Estimates from a network trained on simulations.

* tetragonal BaMgO2 (space group P4/mmm): ML-r2SCAN meta-GGA gap to the next-higher conduction band 1.94 eV
* orthorhombic CsCuHfS3 (space group Cmcm), at 300 kelvin: ML-r2SCAN meta-GGA median vg (heat carriers) 2.06 km/s